Task: estimate the ML-r2SCAN+rVV10 result for amorphous As–Se–S (9 at.% As, 26 at.% Se and 65 at.% S) (remark: a learned potential made the glass).
Answer: density 2.81 g cm⁻³